According to ML-r2SCAN+rVV10 with HSE06 band edges, a potassium interstitial in LiRaAs (P6_3/mmc, No. 194) (at the chemical potential limit most favorable to the defect) (remark: further charges may be stable) has a formation energy with the Fermi level at midgap of 1.4 eV. According to an ML model of the study of a defect (r2SCAN+rVV10, against HSE06's band edges), a hydrogen interstitial in Sr12InBi4SbN2 (P2_1/c, No. 14) (remark: further charges may be stable) has a defect formation energy at mid-gap under the most favorable growth conditions of 0.2 eV. According to ML-r2SCAN+rVV10 with HSE06 band edges, a lithium interstitial in MgSe (P6_3mc, No. 186) (at the chemical potential limit most favorable to the defect) (remark: further charges may be stable) has a formation energy with the Fermi level at midgap of -0.4 eV. According to ML-r2SCAN with HSE06 band edges, Be vacancy in Be2GeSiAs4 (I-4) (in the growth that favours it most) (remark: further charges may be stable) has a formation energy with the Fermi level at midgap of 1.7 eV. At the ML-r2SCAN+rVV10 with HSE06 band edges level, a cobalt interstitial in Sc2InSe4 (C2/m, No. 12) (at the chemical potential limit most favorable to the defect) (remark: further charges may be stable) shows a formation energy with the Fermi level at midgap of 0.7 eV. According to ML-r2SCAN with HSE06 band edges, Fe on Mg's site in MgWO4 (P2/c) (in the growth that favours it most) (remark: further charges may be stable) has a formation energy with the Fermi level at midgap of -0.5 eV. According to an ML model of the study of a defect (r2SCAN, against HSE06's band edges), aluminum replacing germanium in MgCdGe2P4 (P2_1/c, No. 14) (remark: further charges may be stable) has a defect formation energy at mid-gap under the most favorable growth conditions of 0.3 eV. At the ML-r2SCAN with HSE06 band edges level, Fe on Ga's site in AgGaS2 (I-42d) (in the growth that favours it most) (remark: further charges may be stable) shows a formation energy with the Fermi level at midgap of 0.2 eV. At the ML model of the study of a defect (r2SCAN, against HSE06's band edges) level, cobalt replacing gallium in Ag2Ga2Se3S (C2, No. 5) (remark: further charges may be stable) shows a defect formation energy at mid-gap under the most favorable growth conditions of 0.4 eV. According to ML-r2SCAN with HSE06 band edges, a ruthenium interstitial in CaS (Fm-3m, No. 225) (at the chemical potential limit most favorable to the defect) (remark: further charges may be stable) has a formation energy with the Fermi level at midgap of 4.4 eV. At the ML-r2SCAN+rVV10 with HSE06 band edges level, Pm on Ca's site in CaYAgTe3 (P21/m) (in the growth that favours it most) (remark: further charges may be stable) shows a formation energy with the Fermi level at midgap of 0.2 eV. According to ML-r2SCAN with HSE06 band edges, a missing antimony atom in ZnSb2 (Pna2_1, No. 33) (at the chemical potential limit most favorable to the defect) (remark: further charges may be stable) has a formation energy with the Fermi level at midgap of 1.9 eV. According to ML-r2SCAN with HSE06 band edges, N on Sb's site in Ba4Sb6O19 (I23) (in the growth that favours it most) (remark: further charges may be stable) has a formation energy with the Fermi level at midgap of 6.2 eV. At the ML-r2SCAN with HSE06 band edges level, a hydrogen interstitial in Ba2Sr(O2)3 (C2/m, No. 12) (at the chemical potential limit most favorable to the defect) (remark: further charges may be stable) shows a formation energy with the Fermi level at midgap of 0.3 eV. According to ML-r2SCAN with HSE06 band edges, cobalt replacing gallium in Sr5Ga6O14 (P2_1/c, No. 14) (at the chemical potential limit most favorable to the defect) (remark: further charges may be stable) has a formation energy with the Fermi level at midgap of 0.5 eV. At the ML-r2SCAN+rVV10 with HSE06 band edges level, Hf on Sc's site in YSc2In3Se6 (C2/m) (in the growth that favours it most) (remark: further charges may be stable) shows a formation energy with the Fermi level at midgap of 0.6 eV.